## amorphous Si40Ge7As53
ML-r²SCAN results
remark: a learned potential made the glass
ε_s: 13.5

## amorphous La20.1Ti12.7Sr5.8O61.4
ML-r²SCAN results
remark: a learned potential made the glass
ε_s: 21.7

## amorphous germanium-tellurium-sulfur (30 at.% Ge, 41 at.% Te and 29 at.% S)
ML-r²SCAN results
remark: a learned potential made the glass
ε_s: 15.6

## amorphous Al16.3B15.5Si11.2O30.8N26.2
ML-r²SCAN results
remark: a learned potential made the glass
ε_s: 6.99

## amorphous Sn81Hf9Ge10 oxide
ML-r²SCAN results
remark: a learned potential made the glass
ε_s: 14.6

## amorphous Si23.9Al15.3O41.4N19.5
ML-r²SCAN results
remark: a learned potential made the glass
ε_s: 7.02

## amorphous Nb16.8Si9.2Zr4.6O69.5
ML-r²SCAN results
remark: a learned potential made the glass
ε_s: 14.0

## amorphous Cu31W30La23Ta16 oxide
ML-r²SCAN results
remark: a learned potential made the glass
ε_s: 15.6

## amorphous K31.2Si11P5.8O52
ML-r²SCAN results
remark: a learned potential made the glass
ε_s: 7.26

## amorphous Na60.6Ba4.6O34.9
ML-r²SCAN results
remark: a learned potential made the glass
ε_s: 9.9

## amorphous Zr21.7La13.9O64.3
ML-r²SCAN results
remark: a learned potential made the glass
ε_s: 24.6

## amorphous Ni56Hf36Ta8 oxide
ML-r²SCAN results
remark: a learned potential made the glass
ε_s: 16.7

## amorphous Zr65Ba35 oxide
ML-r²SCAN results
remark: a learned potential made the glass
ε_s: 18.7

## amorphous Ti47Mg44Zr9 oxide
ML-r²SCAN results
remark: a learned potential made the glass
ε_s: 20.2

## amorphous Y21.2P12.4B2.9O55.8N7.6
ML-r²SCAN results
remark: a learned potential made the glass
ε_s: 12.7

## amorphous W14.3Si11.7Sn2.6O71.4
ML-r²SCAN results
remark: a learned potential made the glass
ε_s: 7.03

## amorphous La23.2Y8.5Ti6.9O61.4
ML-r²SCAN results
remark: a learned potential made the glass
ε_s: 23.7

## amorphous Al17.8La12.3P7.1O62.8
ML-r²SCAN results
remark: a learned potential made the glass
ε_s: 12.3

## amorphous Al27.7Zr10.2O62
ML-r²SCAN results
remark: a learned potential made the glass
ε_s: 12.5

## amorphous Mg18.8Hf14.8La10O42.3N14.1
ML-r²SCAN results
remark: a learned potential made the glass
ε_s: 19.0

## amorphous indium-antimony-selenium (11 at.% In, 38 at.% Sb and 51 at.% Se)
ML-r²SCAN results
remark: a learned potential made the glass
ε_s: 32.0

## amorphous Ge32Se50Te18
ML-r²SCAN results
remark: a learned potential made the glass
ε_s: 11.5

## amorphous As46Ge30In19Si5 oxide
ML-r²SCAN results
remark: a learned potential made the glass
ε_s: 8.5

## amorphous Lu22.7Hf6.5Ta6.8O64
ML-r²SCAN results
remark: a learned potential made the glass
ε_s: 17.0